Machine-learning estimates, not calculations

surrogate DFT-HSE06 gives vacancy-mediated vanadium diffusion on the C sublattice in 4H-silicon carbide (q=0) a migration barrier of 4.79 eV. ML-predicted DFT-HSE06 predicts that migration of the $\mathrm{La_{B}}$–$\mathrm{Vac_{B}}$ pair in zinc-blende boron arsenide (q=+3) has a migration barrier of 4.17 eV.